formula & symmetry & functional & B$_{0}$ [GPa] \\
\hline
SiGe$_{2}$As$_{4}$P$_{2}$ & I222 & ML-r2SCAN & 38.4 \\